Estimated by a model fitted to DFT

## alpha-quartz SiO2 in P3221, Fe atom at an interstitial site beside C replacing a Si atom
ML-estimated HSE06 results
association energy for C_Si(0) + Fe_i(+2) → C_Si–Fe_i(+2): 1.52 eV

## zinc-blende SiGe, tin substituting for germanium next to a missing germanium atom, an ordered alloy
estimated HSE06 results
binding energy (positive if they attract) (Sn_Ge(0) + v_Ge(-2) → Sn_Ge–v_Ge(-2)): 0.53 eV

## α-GaN, vacancy of Ga next to interstitial Cl
ML-predicted HSE06 results
pair binding energy at total charge -1: 3.93 eV

## rock-salt MgO, C on Mg's site next to Ti on Mg's site
estimated HSE06 results
binding energy (positive if they attract) (C_Mg(+2) + Ti_Mg(+1) → C_Mg–Ti_Mg(+3)): 0.07 eV